At the ML-DFT-r2SCAN level, SrAl2(AsO4)2F2 (P2_12_12_1) shows a static dielectric constant κ of 8.5. According to ML-DFT-r2SCAN, ZnMnVN3 (C2221) has a static dielectric constant κ of 17.8. According to ML-r²SCAN and r²SCAN+rVV10, In3Sn3Ge6SbSe15 (P3) has a static dielectric constant κ of 25.7. At the ML-r²SCANh level, KAlW2O8 (P-3m1) shows a static dielectric constant κ of 6.04. According to ML-DFT-r2SCAN, CdRh2Se4 (Fd-3m) has a static dielectric constant κ of 15.1. At the ML-r²SCAN and r²SCAN+rVV10 level, SbP5O15 (P21/m) shows a static dielectric constant κ of 5.62. At the ML-r²SCAN and PBEsol+U level, Ba3IrO6 (P2_1/c) shows a static dielectric constant κ of 23.1. According to ML-r²SCAN and r²SCAN+rVV10, CsSnBr3 (cesium tin bromide) (P-4b2) has a static dielectric constant κ of 22.3. At the ML-DFT-r2SCAN level, SrAu2O4 (I41/a) shows a static dielectric constant κ of 9.2. According to ML-DFT-r2SCAN, ZrO(CO3) (zirconyl carbonate) (Pnma) has a static dielectric constant κ of 12.2. At the ML-DFT-r2SCAN level, LiSbF6 (lithium hexafluoroantimonate) (R-3) shows a static dielectric constant κ of 4.90. According to ML-r²SCAN and r²SCAN+rVV10, BaAgAs (P-6m2) has a static dielectric constant κ of 21.5. At the ML-DFT-r2SCAN level, Rb2PO3F (Pnma) shows a static dielectric constant κ of 6.13. At the ML-r²SCAN and r²SCAN+rVV10 level, CuBe2GaTe4 (I-42m) shows a static dielectric constant κ of 10.1. According to ML-r²SCAN and r²SCAN+rVV10, HfHTeBr (R3m) has a static dielectric constant κ of 12.0. According to ML-DFT-HSE06, CaH2P2O7 (calcium acid pyrophosphate) (P-1) has a static dielectric constant κ of 5.99.